Surrogate-model predictions for materials that may not exist (not first-principles results)

ML-r2SCANh predicts that ZnInPS in R3m has an optical permittivity ε_opt of 6.93.
ML-PBE0 predicts that Mg₃ZrTi₂Si₃O₁₅ in C2/c has an optical permittivity ε_opt of 3.43.
ML-r2SCAN gives Hf3GeO8 in P-43m an optical permittivity ε_opt of 4.60.
ML-r2SCAN gives NaScGaZr₂N₅ in P3m1 a clamped-ion permittivity ε∞ computed with the r2SCAN functional of 7.27.